A fitted model's guesses:

When a (001)-oriented surface of KZnGe3 (space group P2/m, #10) is calculated with ML-r²SCAN, the work function is 2.22 eV.